formula, method, interface energy [J/m²]
TiPt3 on top of SiGe(100), ML-r2SCAN, 0.15